Machine-learning estimates, not calculations

K3OI (100) (Pm-3m)/Si3N4 (10-10) (P6_3/m) stack; ML-estimated r2SCAN+rVV10; separation work 2.26 J/m^2